Surrogate-model predictions

Crystal, Space group, System, Theory, Binding energy (positive if they attract) (between neutral defects) [eV]
4H-SiC, P63mc, "vanadium (V, which isn't a vacancy) on C's site next to vanadium (V, which isn't a vacancy) on Si's site", surrogate DFT-HSE06, 1.58